Estimated by a model fitted to DFT

rock-salt potassium fluoride (100)/tetragonal magnesium fluoride (110) junction by surrogate r2SCAN+rVV10 -> work of separation 0.56 J/m2
MAX-phase Zr2InN(0001)/aragonite-type neodymium orthoborate (011) junction by surrogate r2SCAN+rVV10 (remark: this method failed a lab check: work of separation) -> work of separation 1.64 J/m2
rhombohedral trinickel diselenide (11-20)/bcc tantalum(110) junction by surrogate r2SCAN+rVV10 -> work of separation 4.66 J/m2
hexagonal Ti2AlC(0001)/tetragonal zirconium monosulfide (001) junction by surrogate r2SCAN+rVV10 -> work of separation 3.02 J/m2
hexagonal manganese arsenide (10-10)/cubic calcium sulfide (100) junction by surrogate r2SCAN+rVV10 (remark: this method failed a lab check: work of separation) -> work of separation 0.46 J/m2
orthorhombic Te2SO7(110)/wurtzite-derived Mg2PN3(100) junction by surrogate r2SCAN+rVV10 -> work of separation 1.18 J/m2
tetragonal PZT 50/50 (110) [perovskite (100)]/tetragonal BaCu2O2(001) junction by surrogate r2SCAN+rVV10 -> work of separation 2.4 J/m2
rhenium(0001) on Al-terminated 211 MAX-type Nb2AlC(0001) by surrogate r2SCAN+rVV10 (remark: this method has passed no lab check, and failed one on pairs that react) -> work of separation 4.44 J/m2
Fm-3m Fe3Al(100) on P21/c Ca3WO6(001) by surrogate r2SCAN+rVV10 (remark: this method failed a lab check: work of separation) -> work of separation 2.11 J/m2
tantalum nitride (10-10) (P-62m)/ferroelectric orthorhombic hafnium oxide (110) junction by surrogate r2SCAN+rVV10 (remark: this method failed a lab check: work of separation) -> work of separation 3.56 J/m2
hexagonal nickel nitride (11-21)/cubic Cu3Au(110) junction by surrogate r2SCAN+rVV10 -> work of separation 3.24 J/m2
cubic lanthanum tristannide (110)/cubic indium phosphide (110) junction by surrogate r2SCAN+rVV10 (remark: this method failed a lab check: work of separation) -> work of separation 1.05 J/m2